Estimates for ideal, clean interfaces

[estimated r2SCAN+rVV10] trigonal SiTe2(01-11) with a cubic PrPt2(100) overlayer: work of separation W_sep = 2.23 J/m2
[estimated r2SCAN+rVV10] Pbcn W2C(010) on P6322 BaAl2O4(0001) (remark: this method failed a lab check: work of separation): work of separation W_sep = 2.4 J/m2